Surrogate-model predictions

1. hexagonal ZrB2 (0001)/trigonal Tm2O2S (0001): estimated r²SCAN+rVV10 (remark: this method failed a lab check: work of separation) ideal work of separation (W_sep) 2.8 J m⁻²
2. Fm-3m Rh(110) on Cmce Ga(001): estimated r²SCAN+rVV10 ideal work of separation (W_sep) 4.5 J m⁻²
3. orthorhombic Pb3O4 (100)/rhombohedral SrCN2 (01-12): estimated r²SCAN+rVV10 ideal work of separation (W_sep) 0.7 J m⁻²
4. orthorhombic Cu2SnTe3 (101)/bcc Mo (111): estimated r²SCAN+rVV10 ideal work of separation (W_sep) 2.9 J m⁻²
5. tetragonal WSi2 (110)/fluorite-type NiSi2 (111): estimated r²SCAN+rVV10 ideal work of separation (W_sep) 2.5 J m⁻²
6. cubic BaNbO3 (100)/cubic Ge (110): estimated r²SCAN+rVV10 (remark: this method failed a lab check: work of separation) ideal work of separation (W_sep) 1.3 J m⁻²
7. hexagonal AlN (10-10)/orthorhombic Si2N2O (110): estimated r²SCAN+rVV10 ideal work of separation (W_sep) 1.9 J m⁻²
8. monoclinic Nb2O5 (100)/hexagonal perovskite Ba5Ta4O15 (0001): estimated r²SCAN+rVV10 ideal work of separation (W_sep) 0.6 J m⁻²
9. Pb(001) on La-ended La2SiO5(010) (X1 oxyorthosilicate structure): estimated r²SCAN+rVV10 (remark: this method failed a lab check: a work of adhesion's change between two substrates) separation work 0.5 J m⁻²
10. WC-type MoP (0001)/cubic CdS (111)A: estimated r²SCAN+rVV10 (remark: this method failed a lab check: work of separation) ideal work of separation (W_sep) 2.4 J m⁻²
11. Mg (0001) on a WC-ended W2C (110) substrate: estimated r²SCAN+rVV10 (remark: this method has passed no lab check, and failed one on pairs that react) separation work 2.8 J m⁻²
12. Cmc21 MoP2(010) on Pna21 MgSiN2(100): estimated r²SCAN+rVV10 (remark: this method failed a lab check: work of separation) ideal work of separation (W_sep) 1.7 J m⁻²
13. hexagonal Zr5Al3C (10-10)/orthorhombic SiS2 (010): estimated r²SCAN+rVV10 (remark: this method failed a lab check: work of separation) ideal work of separation (W_sep) 1.6 J m⁻²
14. Au (001) on a corundum-type Al2O3 (11−20) substrate: estimated r²SCAN+rVV10 (remark: this method failed a lab check: a work of adhesion's change between two substrates) separation work 0.8 J m⁻²
15. orthorhombic TaNi3 (010)/β-KBiS2 (10-14): estimated r²SCAN+rVV10 (remark: this method failed a lab check: work of separation) ideal work of separation (W_sep) 2.7 J m⁻²
16. α-Al (100)/monoclinic Pt3Si (110): estimated r²SCAN+rVV10 ideal work of separation (W_sep) 3.8 J m⁻²
17. P4/mmm FePt(001) on I4/mcm W2B(001): estimated r²SCAN+rVV10 ideal work of separation (W_sep) 6.6 J m⁻²
18. tetragonal TiAl3 (101)/orthorhombic YGe3 (010): estimated r²SCAN+rVV10 ideal work of separation (W_sep) 3 J m⁻²
19. rhombohedral AgScO2 (0001)/cubic CaF2 (111): estimated r²SCAN+rVV10 ideal work of separation (W_sep) 0.4 J m⁻²
20. C2/m BaBiO3(111) on P213 FeSi(110): estimated r²SCAN+rVV10 ideal work of separation (W_sep) 2.7 J m⁻²
21. fcc Au (100)/cubic TbHg (110): estimated r²SCAN+rVV10 ideal work of separation (W_sep) 2.8 J m⁻²
22. Fm-3m Ni(111) on P213 CoSi(111): estimated r²SCAN+rVV10 ideal work of separation (W_sep) 4.1 J m⁻²
23. hexagonal GaS (0001)/rhombohedral Sb2Te3 (0001): estimated r²SCAN+rVV10 ideal work of separation (W_sep) 0.2 J m⁻²
24. cubic LaZn (111)/hexagonal WN (10-10): estimated r²SCAN+rVV10 ideal work of separation (W_sep) 2.3 J m⁻²